{"compound": "antimony phosphate", "space_group": "#82", "method": "ML-r²SCAN", "optical anisotropy Δn": 0.086}
{"compound": "MnPRb", "space_group": "#129", "method": "ML-r2SCAN+rVV10 and HSE06", "optical anisotropy Δn": 0.443}
{"compound": "Cr2Ho5O12", "space_group": "#5", "method": "ML-HSE06, on the structure from r2SCAN+U, of the electrons alone, at long wavelengths", "optical anisotropy Δn": 0.357}
{"compound": "Mg3Ni2O13Zr4", "space_group": "#189", "method": "ML-HSE06", "optical anisotropy Δn": 0.082}
{"compound": "O10V3Zr2", "space_group": "#31", "method": "ML-HSEsol, of the electrons alone, at long wavelengths", "optical anisotropy Δn": 0.117}
{"compound": "CaNb2O4", "space_group": "#57", "method": "ML-PBE0, of the electrons alone, at long wavelengths", "optical anisotropy Δn": 1.183}
{"compound": "LiWO2(LaO3)", "space_group": "P-1", "method": "ML-r²SCAN", "optical anisotropy Δn": 0.072}
{"compound": "AgBiO14W4", "space_group": "#79", "method": "ML-HSE06", "optical anisotropy Δn": 0.049}
{"compound": "calcium metaantimonate", "space_group": "#136", "method": "ML-r²SCAN", "optical anisotropy Δn": 0.088}
{"compound": "WSeS", "space_group": "P63mc", "method": "ML-HSE06", "optical anisotropy Δn": 1.314}
{"compound": "ordered NaTa0.75Nb0.25O3", "space_group": "#158", "method": "ML-r2SCANh, of the electrons alone, at long wavelengths", "optical anisotropy Δn": 0.027}
{"compound": "SrIn2(RbCl4)2F2", "space_group": "P212121", "method": "ML-r²SCAN", "optical anisotropy Δn": 0.023}